Rough figures, taken from calculations and perturbed at random.

With exchange and correlation described by approximate r²SCAN, the upper-bound estimate of the three-dimensional migration energy barrier for Ni<sub>i</sub> diffusion in monoclinic hafnium dioxide (P2<sub>1</sub>/c, #14, 2+ charge state) (remark: At the highest saddle the closed shell isn't the lowest electronic state; If the spin changes on the way, to 2 unpaired electrons, the barrier in r2SCAN could be as low as 3.27 eV; If the spin changes on the way, to 2 unpaired electrons, the barrier in HSE06 could be as low as 3.10 eV) is 4.15 eV.
For cubic LaTe(100) on top of hexagonal MoS<sub>2</sub>(0001) (remark: this method failed a lab check: a barrier's change between two metals on one substrate), the E<sub>c</sub> − E<sub>F</sub> at the interface expected from approximate r²SCAN+rVV10 with HSE06 band edges is about 0.5 eV.
[approximate HSE] The binding energy E<sub>b</sub> (> 0 is attractive) for neutral pair from neutral constituents for Mg on Al's site next to a vacancy of Al in α-Al2O3 (R-3c) (remark: Mg_Al–v_Al(0) can rearrange into a lower defect; Mg_Al–v_Al can rearrange into a lower defect; v_Al can rearrange into a lower defect) is 1.06 eV.
In approximate r²SCAN, the upper-bound estimate of the three-dimensional migration energy barrier associated with Li migration by the interstitial mechanism in SiO2 (P3221, α-quartz, charge +1) is 1.37 eV.
Note on amorphous SiO<sub>2</sub> with a Cd<sub>3</sub>Os overlayer (remark: a learned potential made the glass): work of separation with slabs frozen at the interface geometry with approximate r²SCAN is 0.2 J m⁻².
